ML-r²SCAN+rVV10 predicts that hexagonal ordered Na0.5Li2.5P in #185 has a K_0 of 36.3 GPa.
ML-r²SCAN+rVV10 predicts that rhombohedral MgGe3Br8 in #166 has a K_0 of 19.1 GPa.
ML-r²SCAN+rVV10 gives tetragonal Y4Ga3Se in #139 a K_0 of 72 GPa.
ML-r²SCAN+U predicts that monoclinic FeInV2O8 in #12 has a K_0 of 98 GPa.
ML-DFT (r2SCAN) gives monoclinic Ti4CSe5 in #12 a K_0 of 66 GPa.
ML-r²SCAN+rVV10 gives triclinic Si4GeS6 in #1 a K_0 of 29.1 GPa.
ML-DFT (r2SCAN) predicts that tetragonal Ba2PbCeN4 in #121 has a K_0 of 83 GPa.
ML-DFT (r2SCAN) gives tetragonal HfCrC2 in #123 a K_0 of 250 GPa.